Estimated by a model fitted to DFT

| Formula | Functional | Interface separation energy [J m⁻²] |
|---|---|---|
| P21/c ZrO2(11-1) on Fm-3m Rb2O(100) | estimated r2SCAN+rVV10 | 0.4 |
| SrMg2As2(0001) (P-3m1)/Cs2PbCl6(111) (Fm-3m) | estimated r2SCAN+rVV10 | 1.12 |